Predictions of a model fitted to DFT for materials that may not exist:

Formula; Space group; Method; Optical absorption per unit volume of a small spherical particle in water between 700 and 1350 nm [μm²/μm³]
Pt7Zn2; P-3m1; ML-r2SCAN; 3.0
LiSc4Se4S4; F-43m; ML-r2SCAN; 6.5